# A fitted model's guesses for real and hypothetical materials (not first-principles results)

Si0.4La0.39Y0.14Al0.07O1.7 glass by ML-r2SCAN (remark: a learned potential made the glass) -> energy of formation -3.4 eV atom⁻¹
monoclinic CaZn3I2O (space group No. 14) by ML-r2SCAN+rVV10 -> formation energy -1.1 eV atom⁻¹
orthorhombic Ba5Hf2In2S14 (space group No. 51) by ML-r2SCAN -> mh 1.4 m_e
junction between GeSn (12.5% Sn) and SiGe (28.125% Ge) on a (001) As substrate by ML-HSE06+SOC (remark: this method failed a lab check) -> conduction band offset of Si0.71875Ge0.28125 with respect to Ge0.875Sn0.125 -0.4 eV
trigonal TaTi7Ge16 (space group No. 143) by ML-r2SCAN -> mean linear CTE at 300 K 11 10⁻⁶/K
monoclinic Zn2SnCl6 (space group No. 15) by ML-r2SCAN+U+rVV10 -> CBM effective mass 1.1 m_e
amorphous Ta59Mg23Ti18 oxide by ML-r2SCAN (remark: a learned potential made the glass) -> static dielectric constant 19
In0.1875Ga0.8125As/In0.1875Al0.8125P on Ge(110) by ML-HSE06+SOC (remark: this method failed a lab check) -> valence band offset of In0.1875Ga0.8125As with respect to In0.1875Al0.8125P 1.0 eV
monoclinic Ba3LaCuAs4 (space group No. 7) by ML-r2SCANh -> optical dielectric constant 10
Al2O3-MgO-SiO2 glass (molar ratio 29.9:46.8:23.4) by ML-HSE06 (remark: a learned potential made the glass) -> estimated band gap Eg including band-tail states 5.1 eV
orthorhombic B4O5S (space group No. 25), (1 0 1) facet, from the bulk band edges by ML-r2SCAN -> ionization energy 7.5 eV
CaZn2(PO4)2 (space group P21/c), As on P's site by ML-HSE06 (remark: further charges may be stable) -> trap level Et − Ev (+1/0) 1.3 eV